| formula | space group | system | theory | diffusion energy barrier [eV] |
|---|---|---|---|---|
| barium yttrium oxide | Cmce, orthorhombic | interstitial oxygen diffusion, ion charge: -2, path: the easiest | ML-r2SCAN on a learned potential's paths | 0.68 |